Estimated by a model fitted to DFT

Formula	Theory	Remark	Result
Zr2Ni (110) deposited on VRh3 (110)	estimated r²SCAN+rVV10	-	work of interfacial separation 5.45 J/m²
NdTe (100) deposited on V3S (110)	estimated r²SCAN+rVV10	-	work of interfacial separation 1.74 J/m²
I-43d Y2C3(100) on Im-3m W(110)	estimated r²SCAN+rVV10	-	work of interfacial separation 3.16 J/m²
HfGe2 (001) deposited on Pd (110)	estimated r²SCAN+rVV10	-	work of interfacial separation 3.89 J/m²
YCo5 (10-10) deposited on ScAl3 (111)	estimated r²SCAN+rVV10	-	work of interfacial separation 3.92 J/m²
Hf (0001) deposited on Co2Al9 (101)	estimated r²SCAN+rVV10	-	work of interfacial separation 4 J/m²
P-3m1 Ag2F(10-10) on Pnma PdSi(011)	estimated r²SCAN+rVV10	-	work of interfacial separation 2.06 J/m²
Pnma Ru4Si3(001) on Fm-3m ScSe(100)	estimated r²SCAN+rVV10	-	work of interfacial separation 2.4 J/m²
C2/m Nb2Se(001) on P21/m HfTe3(001)	estimated r²SCAN+rVV10	-	work of interfacial separation 0.73 J/m²
NbRh3 (110) deposited on TaB (010)	estimated r²SCAN+rVV10	-	work of interfacial separation 5.77 J/m²
TiSi2 (001) (Fddd) deposited on BaS3 (100)	estimated r²SCAN+rVV10	this method failed a lab check: work of separation	work of interfacial separation 1.77 J/m²
Cr3Si (110) deposited on CuAl2 (211)	estimated r²SCAN+rVV10	-	work of interfacial separation 4.44 J/m²
Ta3B2 (100) deposited on Dy (0001)	estimated r²SCAN+rVV10	-	work of interfacial separation 3.61 J/m²
MoGe2 (001) deposited on FeCo (110)	estimated r²SCAN+rVV10	-	work of interfacial separation 3.61 J/m²
V (111) deposited on PdCoO2 (0001)	estimated r²SCAN+rVV10	-	work of interfacial separation 5.44 J/m²
Pd3B (110) deposited on WSi2 (001)	estimated r²SCAN+rVV10	-	work of interfacial separation 3.8 J/m²
SrSi6N8 (010) deposited on SrMg2Sb2 (0001)	estimated r²SCAN+rVV10	-	work of interfacial separation 1.13 J/m²
HoRh (111) deposited on Ta (100)	estimated r²SCAN+rVV10	-	work of interfacial separation 4.3 J/m²
Pm-3m NiAl(110) on Pnma GdScO3(100)	estimated r²SCAN+rVV10	this method failed a lab check: work of separation	work of interfacial separation 1.52 J/m²
SiTe2 (0001) deposited on BaTe (100)	estimated r²SCAN+rVV10	this method failed a lab check: work of separation	work of interfacial separation 0.36 J/m²
ThIr5 (10-10) deposited on ScSi (010)	estimated r²SCAN+rVV10	-	work of interfacial separation 3.89 J/m²
Cu (111)/Si-ended Mo5Si3 (110) interface	estimated r²SCAN+rVV10	this method has passed no lab check, and failed one on pairs that react	work of separation (WoS) 3.12 J/m²
Re (10-10) deposited on InSe (0001) (P63/mmc)	estimated r²SCAN+rVV10	this method failed a lab check: work of separation	work of interfacial separation 1.62 J/m²
Cr5B3 (112) deposited on AlB2-type YSi2 (10-10)	estimated r²SCAN+rVV10	-	work of interfacial separation 3.72 J/m²
TiAl (101)/YF3 (001) interface	estimated r²SCAN+rVV10	this method failed a lab check: a work of adhesion's change between two substrates	work of separation (WoS) 0.74 J/m²
I41/a ZrGeO4(112) on I41/amd TbAsO4(100)	estimated r²SCAN+rVV10	-	work of interfacial separation 1.75 J/m²
Ir2P (110) deposited on rhombohedral CuAlO2 (01-12)	estimated r²SCAN+rVV10	this method failed a lab check: work of separation	work of interfacial separation 1.15 J/m²
MgTa2O6 (100) deposited on Ca4P2O (001)	estimated r²SCAN+rVV10	-	work of interfacial separation 1.19 J/m²
Ca2Ta2O7 (110) deposited on NdAlO3 (10-14)	estimated r²SCAN+rVV10	-	work of interfacial separation 1.23 J/m²
NbFeSb (100) deposited on PbZrO3 (001)	estimated r²SCAN+rVV10	-	work of interfacial separation 1.59 J/m²
Y3TaO7 (100) deposited on tetragonal HfO2 (001)	estimated r²SCAN+rVV10	-	work of interfacial separation 1.43 J/m²
WP2 (010) deposited on ZnF2 (110)	estimated r²SCAN+rVV10	this method failed a lab check: work of separation	work of interfacial separation 0.34 J/m²